Rough figures, taken from calculations and perturbed at random

[approximate HSE06] w-AlN, magnesium–vacancy complex (Mg_Al–V_Al) (remark: Mg_Al–v_Al can rearrange into a lower defect; v_Al can rearrange into a lower defect): complex binding energy (isolated defects minus complex) for neutral defects = 0.44 eV
[approximate HSE06] monoclinic HfO2 in P2_1/c, aluminum–strontium complex (Al_Hf–Sr_Hf) (remark: the host may rearrange around Al_Hf–Sr_Hf(0); the host may rearrange around Sr_Hf(0)): complex binding energy (isolated defects minus complex) for neutral defects = 1.82 eV
[approximate HSE06] wurtzite GaN in P6_3mc, arsenic–indium complex (As_N–In_Ga): (+1/0) thermodynamic transition level above the valence band edge = 0.57 eV
[approximate HSE06] baddeleyite (ZrO2), carbon–lanthanum complex (C_O–La_Zr): (+3/0) thermodynamic transition level above the valence band edge = 2.71 eV
[approximate r2SCAN] Al2O3 in C2/m, Ge migration by the interstitial mechanism, θ-phase, charge +4 (remark: In r2SCAN a form with the displaced host atom further from the guest, or the host further rearranged, lies up to 0.2 eV below the lowest compact form): [0 1 0] migration barrier = 2.26 eV
[approximate HSE06] 2H-MoS2 in P6_3/mmc, nitrogen–selenium complex (N_S–Se_S) (remark: N_S–Se_S(-1) has its parts in two layers): complex binding energy (isolated defects minus complex) for (N_S–Se_S)^-1 formed from N_S^-1 + Se_S^0 = -0.35 eV
[approximate HSE06] MgO in Fm-3m, N on O's site next to interstitial H: complex binding energy (isolated defects minus complex) for neutral defects = 5.45 eV
[approximate HSE06] 4H-SiC, vacancy–fluorine complex (V_Si–F_i) (remark: v_Si–F_i can rearrange into a lower defect): (0/-1) thermodynamic transition level above the valence band edge = 1.96 eV
[approximate HSE06] HfZrO4 in Pc, lanthanum–tungsten complex (La_Zr–W_Hf), an ordered alloy (remark: some electrons of La_Zr–W_Hf(-4) may be the host's own; some electrons of La_Zr–W_Hf(-5) may be the host's own; La_Zr–W_Hf(-5) may not be converged): (-4/-5) thermodynamic transition level above the valence band edge = 5.14 eV
[approximate HSE06] β-Ga2O3 in C2/m, Zn on Ga's site next to Zr on Ga's site: (+1/0) thermodynamic transition level below the conduction band edge = 3.3 eV
[approximate HSE06] c-In2O3, indium–oxygen divacancy (V_In–V_O) (remark: the host may rearrange around v_In–v_O(+2)): (+2/-1) thermodynamic transition level above the valence band edge = 0.92 eV
[approximate HSE06] zinc-blende GaAs in F-43m, gallium vacancy (remark: v_Ga can rearrange into a lower defect): (-1/-2) thermodynamic transition level below the conduction band edge = 1.28 eV
[approximate HSE06] WS2 in P6_3/mmc, interstitial vanadium diffusion, bulk 2H, doubly positive, unpaired electrons: 3 (remark: r2SCAN's barrier changed by -0.15 eV from the smaller supercell to the larger, so it may not be converged in the cell's size): migration barrier within the (0 0 1) plane = 1.24 eV
[approximate HSE06] rutile GeO2 in P4_2/mnm, arsenic–hydrogen complex (As_Ge–H_i): complex binding energy (isolated defects minus complex) for Fermi energy at mid-gap = -0.32 eV
[approximate HSE06] c-Si, germanium–nickel complex (Ge_Si–Ni_i) (remark: Ge_Si–Ni_i(+1) is lower with its parts further apart; Ge_Si–Ni_i(0) is lower with its parts further apart): (+1/0) thermodynamic transition level below the conduction band edge = 1.26 eV
[approximate HSE06] bixbyite Y2O3, aluminum–calcium complex (Al_Y–Ca_Y): (0/-1) thermodynamic transition level below the conduction band edge = 4.26 eV